Machine-learning estimates, not calculations

ML-HSE06 run on monoclinic HfO2 (P21/c), extra, interstitial fluorine atom beside an extra, interstitial cobalt atom (remark: shallow levels aren't counted) finished: transition level for 0/-1 relative to the VBM = 4.32 eV
ML-predicted r2SCAN run on SiC (P63mc), F on the Si site paired with a Si vacancy with charge -2, 4H finished: migration energy = 5.4 eV